RhHgBaF7 (space group P21/c) / ML-r2SCAN / effective mass of electrons: 1.16 m_e
Ho3Au3Sb4 (space group I-43d) / ML-r2SCAN / effective mass of electrons: 0.268 m_e
MgSrGeCl6 (space group P42nm) / ML-r2SCAN+rVV10 / effective mass of electrons: 1.20 m_e
OsY6Br10 (space group P-1) / ML-r2SCAN+rVV10 / effective mass of electrons: 9.2 m_e
RbH2I (space group Pmmn) / ML-r2SCAN+rVV10 / effective mass of electrons: 0.59 m_e
C2H8NNaO6P2 (space group P-1) / ML-r2SCAN+rVV10 / effective mass of electrons: 0.72 m_e
In3GaTeSe3 (space group R3m) / ML-r2SCAN / effective mass of electrons: 0.152 m_e
MgGdCsO3 (space group Cmcm) / ML-r2SCAN+U / effective mass of electrons: 0.49 m_e
Pd2SrF6 (space group C2/m) / ML-r2SCAN+rVV10 / effective mass of electrons: 3.4 m_e
LiPS3NH3 (space group P63) / ML-r2SCAN / effective mass of electrons: 1.14 m_e
PaSrSbO6 (space group P-31c) / ML-r2SCAN+U / effective mass of electrons: 12.3 m_e
ZnCaNaBr5 (space group C2/c) / ML-r2SCAN+rVV10 / effective mass of electrons: 0.40 m_e
CoAgRb2O4 (space group Amm2) / ML-r2SCAN+U / effective mass of electrons: 3.3 m_e
Cd6H4N2S5 (space group P212121) / ML-r2SCAN+rVV10 / effective mass of electrons: 0.234 m_e
PbY2S4 (space group Cmcm) / ML-r2SCAN / effective mass of electrons: 0.80 m_e
MgGe2O5 (space group P-1) / ML-r2SCAN / effective mass of electrons: 0.35 m_e
Ba2LaFe2CoO7 (space group Pmmm) / ML-r2SCAN+U / effective mass of electrons: 0.83 m_e
Rb2KMnF6 (space group I4/m) / ML-r2SCAN+U / effective mass of electrons: 10.7 m_e
Zn12H10BCl3N2 (space group P-1) / ML-r2SCAN+rVV10 / effective mass of electrons: 0.48 m_e
Cs2MoBr6 (space group Fm-3m) / ML-r2SCAN+U+rVV10 / effective mass of electrons: 3.1 m_e
Sn9P8S20 (space group C2/m) / ML-r2SCAN, over all directions / effective mass of electrons: 0.92 m_e
CeNaRbBr6 (space group Cc) / ML-r2SCAN+rVV10 / effective mass of electrons: 48 m_e
germanium diphosphide (space group I-43m) / ML-r2SCAN / effective mass of electrons: 0.39 m_e
VFeAg2S4 (space group Pc) / ML-r2SCAN / effective mass of electrons: 3.7 m_e